Estimated by a model fitted to DFT

estimated r2SCAN+rVV10 predicts that Pmmn Ag<sub>3</sub>Sn (100) covered by Fm-3m Cu (110) has a work of separation (WoS) of 2.5 J m-2.

estimated r2SCAN+rVV10 gives P213 CoSi(100) on Im-3m Ir3Ge7(100) a work of separation (WoS) of 2.5 J m-2.

estimated r2SCAN+rVV10 gives R-3m KErTe<sub>2</sub> (10-14) covered by Pnma PtSi (101) (remark: this method failed a lab check: work of separation) a work of separation (WoS) of 1 J m-2.

estimated r2SCAN+rVV10 gives I-42d AgAlTe<sub>2</sub> (110) covered by P4<sub>2</sub>/mnm MoO<sub>2</sub> (100) (remark: this method failed a lab check: work of separation) a work of separation (WoS) of 0.4 J m-2.